Machine-learning estimates, not calculations

GaInO4Zn (P2/m), complex formed by interstitial oxygen and sodium substituting for indium, an ordered alloy by surrogate HSE06 => Eb (energy released on pairing) for Na_In²⁻ + O_i⁰ ⇌ (Na_In-O_i)²⁻ 0.42 eV
polar orthorhombic HfO2 (Pca21), iron interstitial migration, +1 charge state by surrogate HSE06 => migration barrier 2.32 eV
cubic O3Y2 (Ia-3), complex formed by the oxygen vacancy and carbon substituting for yttrium by estimated HSE06 => Eb (energy released on pairing) for C_Y¹⁻ + V_O⁰ ⇌ (C_Y-V_O)¹⁻ 1.76 eV
β-Ga2O3 (C2/m), complex formed by tungsten substituting for gallium and molybdenum substituting for gallium by surrogate HSE06 => Eb (energy released on pairing) for Mo_Ga²⁺ + W_Ga²⁺ ⇌ (Mo_Ga-W_Ga)⁴⁺ -1.2 eV
theta-Al2O3, complex formed by zirconium substituting for aluminum and magnesium substituting for aluminum by ML-predicted HSE06 => Eb (energy released on pairing) for Mg_Al¹⁻ + Zr_Al⁰ ⇌ (Mg_Al-Zr_Al)¹⁻ 0.15 eV
HfZrO4 (Pc), Br on O's site next to Sc on Zr's site, an ordered alloy by surrogate HSE06 (remark: shallow levels aren't counted) => E(2+/0) - E_VBM 1.1 eV
wurtzite GaN, complex formed by tin substituting for gallium and niobium substituting for gallium by ML-HSE06 => Eb (energy released on pairing) for Nb_Ga²⁺ + Sn_Ga¹⁺ ⇌ (Nb_Ga-Sn_Ga)³⁺ -0.86 eV
wurtzite OZn, complex formed by interstitial fluorine and calcium substituting for zinc by ML-predicted HSE06 (remark: shallow levels aren't counted) => E(0/1-) - E_VBM 0.62 eV
diamond cubic Si (Fd-3m), palladium-vacancy complex by ML-estimated HSE06 => Eb (energy released on pairing) for Pd_Si¹⁻ + V_Si¹⁻ ⇌ (Pd_Si-V_Si)²⁻ 3.11 eV
β-Si3N4 (P63/m), Hf on Si's site next to a vacancy of N by surrogate HSE06 => Eb (energy released on pairing) for EF at the VBM 1.05 eV
orthorhombic N2OSi2 (Cmc21), magnesium interstitial migration, neutral by ML-HSE06 => migration barrier 0.73 eV
2H-WS2 (P63/mmc), Mg on W's site next to interstitial Fe by ML-estimated HSE06 => Eb (energy released on pairing) for Mg_W²⁻ + Fe_i¹⁺ ⇌ (Mg_W-Fe_i)¹⁻ 2.34 eV
4H-CSi, complex formed by antimony substituting for carbon and chlorine substituting for carbon by estimated HSE06 => Eb (energy released on pairing) for EF at the VBM -1.19 eV
rhombohedral FOY (R-3m), tin interstitial migration, +4 charge state by ML-estimated r²SCAN => migration barrier 2.63 eV
rutile TiO2 (P42/mnm), La on Ti's site next to a vacancy of Ti by ML-HSE06 => Eb (energy released on pairing) for EF at midgap -1.88 eV
zinc-blende GaSb (F-43m), silicon interstitial migration, neutral by ML-predicted r²SCAN => migration barrier 0.55 eV